# Estimates from a network trained on simulations for real and hypothetical materials (not first-principles results)

Lu3AcO6 (Ia-3, No. 206) was studied in ML-DFT-HSE06, where its predicted band gap equals 4.70 eV.
CuKGa2Br4 (I-42m) was studied in ML-DFT-HSE06, where its predicted band gap equals 2.29 eV.
BaGaGe6BiMoO20 (C2/c) was studied in ML-DFT-HSE06, where its predicted band gap equals 3.20 eV.
BSb3S6 (P1, No. 1) was studied in ML-DFT-HSE06, where its predicted band gap equals 2.02 eV.